Machine-learning estimates, not calculations

Task: estimate the ML-estimated HSE06 result for a complex of gold replacing a germanium atom and an antimony atom occupying a silicon site in zinc-blende SiGe (an ordered alloy).
Answer: association energy for Au_Ge(-1) + Sb_Si(+1) → Au_Ge–Sb_Si(0) 0.76 eV

Task: estimate the estimated HSE06 result for C on O's site next to W on Hf's site in monoclinic HfO2 (P21/c).
Answer: binding energy (positive if they attract) (C_O(+4) + W_Hf(+2) → C_O–W_Hf(+6)) -0.85 eV

Q: What does ML-estimated HSE06 give for one Mg atom in place of a host B atom directly beside one Li atom in place of a host B atom in c-BN?
A: The defect-pair binding energy for Li_B(-1) + Mg_B(-1) → Li_B–Mg_B(-2) is 0.01 eV.

Task: estimate the ML-predicted HSE06 result for the first-neighbour pair formed by Cu at an interstitial site and Al occupying one C site in 4H-SiC (P63mc).
Answer: binding energy (positive if they attract) (between neutral defects) 2.5 eV

Q: What does ML-predicted HSE06 give for Ca substituting for Zn next to Y on the Zn site in zinc-blende ZnSe?
A: The complex binding energy with E_F at the conduction band's bottom is 0.01 eV.

Task: estimate the surrogate HSE06 result for a complex of Cu substituting for Sr and a Cu interstitial in tetragonal SrTiO3.
Answer: energy lowering upon pairing, Cu_Sr(-1) + Cu_i(+1) → Cu_Sr–Cu_i(0) 0.62 eV

Q: What does ML-predicted HSE06 give for a vanadium interstitial adjacent to substitutional I in diamond cubic Si?
A: The binding energy for (I_Si-vanadium_i)^• from I_Si^× + vanadium_i^• (positive if bound) is 1.17 eV.

Task: estimate the estimated HSE06 result for the first-neighbour pair formed by F on the P sublattice and the Be-on-In substitution in ZB InP.
Answer: binding energy (positive if they attract) (Be_In(-1) + F_P(0) → Be_In–F_P(-1)) 0.59 eV

Q: What does ML-predicted HSE06 give for Ag at a site normally held by In directly beside an interstitial O atom in bixbyite In2O3?
A: The binding energy associated with Ag_In(0) + O_i(0) → Ag_In–O_i(0) is 1.51 eV.

Task: estimate the ML-estimated HSE06 result for an interstitial H atom in the first coordination shell of substitutional Cu on the Al site in θ-Al2O3.
Answer: energy gain upon Cu_Al(-1) + H_i(+1) → Cu_Al–H_i(0) 1.2 eV

Q: What does ML-predicted HSE06 give for Re on W's site next to interstitial Cr in 2H-WSe2 (P63/mmc)?
A: The equilibrium binding energy at the conduction band's bottom is 0.69 eV.

Task: estimate the ML-predicted HSE06 result for a Be_Cu substitution next to a Sc_Cu substitution in Cu2O (Pn-3m).
Answer: charge-neutral pair binding energy 0 eV

Task: estimate the ML-estimated HSE06 result for substitutional Si on the N sublattice paired with a Mn atom at an interstitial site in β-Si3N4 (P63/m).
Answer: binding energy (positive if they attract) (Fermi level at the valence band's top) -0.45 eV

Task: estimate the ML-predicted HSE06 result for the Mg_C-Na_i pair in diamond (C).
Answer: stabilization energy of the pair in Mg_C(-1) + Na_i(+1) → Mg_C–Na_i(0) 2.76 eV

Task: estimate the ML-HSE06 result for one Na atom in an interstitial position with Ca on the Ga sublattice as its nearest neighbour in wurtzite GaN.
Answer: pair binding energy (Ca_Ga(-1) + Na_i(+1) → Ca_Ga–Na_i(0)) 0.61 eV

Q: What does estimated HSE06 give for the Mo_Ga-Si_Ga complex in β-Ga2O3?
A: The fixed-charge binding energy for Mo_Ga(+2) + Si_Ga(+1) → Mo_Ga–Si_Ga(+3) is -0.62 eV.

Task: estimate the ML-predicted HSE06 result for a single H interstitial paired with K occupying one Zn site at nearest-neighbour distance in wurtzite ZnO.
Answer: Fermi-level-dependent binding energy at the conduction band's bottom 1.05 eV

Task: estimate the surrogate HSE06 result for the Ca_Ge-Si_Ge complex in diamond-cubic Ge.
Answer: binding energy (positive if they attract) (Ca_Ge(-2) + Si_Ge(0) → Ca_Ge–Si_Ge(-2)) -0.02 eV

Task: estimate the surrogate HSE06 result for C at an As site next to interstitial Cr in cubic AlAs.
Answer: binding energy (positive if they attract) (C_As(-1) + Cr_i(0) → C_As–Cr_i(-1)) 0.21 eV

Q: What does surrogate HSE06 give for La on Zr's site next to interstitial O in Hf0.5Zr0.5O2 in hafnia's polar orthorhombic form, with Hf and Zr in alternate (001) planes?
A: The binding energy for La_Zr(0) + O_i(+2) → La_Zr–O_i(+2) is 0.87 eV.

Task: estimate the estimated HSE06 result for one Sr atom in place of a host Ga atom immediately neighbouring the As vacancy in cubic GaAs.
Answer: fixed-charge binding energy for Sr_Ga(-1) + v_As(-1) → Sr_Ga–v_As(-2) 0.89 eV

Task: estimate the surrogate HSE06 result for In occupying one Cd site paired with F at a site normally held by Te at nearest-neighbour distance in zinc-blende CdTe.
Answer: binding energy (positive if they attract) (Fermi level at mid-gap) -0.17 eV

Q: What does surrogate HSE06 give for Na on Ga's site next to Ti on In's site in InGaZnO4 (P2/m) (an ordered alloy)?
A: The pair binding energy at total charge 0 is 0.62 eV.

Task: estimate the ML-HSE06 result for Nb on Si's site next to a vacancy of Zr in zircon, ZrSiO4.
Answer: defect-pair binding energy for Nb_Si(+1) + v_Zr(-4) → Nb_Si–v_Zr(-3) 2.01 eV

Task: estimate the ML-HSE06 result for a single N vacancy as a nearest neighbour of Cl at a site normally held by N in wurtzite AlN.
Answer: binding energy (positive if they attract) (Cl_N(0) + v_N(-2) → Cl_N–v_N(-2)) 1.79 eV

Task: estimate the estimated HSE06 result for As on Si's site next to interstitial Li in low quartz (SiO2).
Answer: binding energy (positive if they attract) (Fermi level at the valence band's top) -1.31 eV

Q: What does surrogate HSE06 give for the Cd_Zr-Na_Zr complex in monoclinic ZrO2?
A: The binding energy (positive if they attract) (Cd_Zr(-1) + Na_Zr(-1) → Cd_Zr–Na_Zr(-2)) is 0.79 eV.

Task: estimate the surrogate HSE06 result for Be on Sn's site next to P on Sn's site in rutile SnO2.
Answer: fixed-charge binding energy for Be_Sn(0) + P_Sn(+1) → Be_Sn–P_Sn(+1) 0.91 eV

Task: estimate the ML-HSE06 result for yttrium in place of one magnesium atom next to interstitial potassium in rock-salt MgO.
Answer: charge-conserving binding energy for Y_Mg(0) + K_i(+1) + e⁻ → Y_Mg–K_i(0) 0.44 eV

Q: What does ML-estimated HSE06 give for an interstitial Na atom and substitutional Sn on the Y site side by side in bixbyite Y2O3?
A: The defect-pair binding energy for Sn_Y(-2) + Na_i(+1) → Sn_Y–Na_i(-1) is 0.97 eV.

Q: What does ML-estimated HSE06 give for a complex of gallium on the tungsten site and a titanium atom occupying a tungsten site in bulk 2H-WS2?
A: The binding energy (positive if they attract) (Ga_W(-1) + Ti_W(0) → Ga_W–Ti_W(-1)) is 0.17 eV.

Task: estimate the ML-estimated HSE06 result for a nearest-neighbor pair of a missing Mo atom and a Ge_Mo substitution in 2H-MoS2 (P63/mmc).
Answer: binding energy (positive if they attract) (Ge_Mo(-1) + v_Mo(-1) → Ge_Mo–v_Mo(-2)) 0.6 eV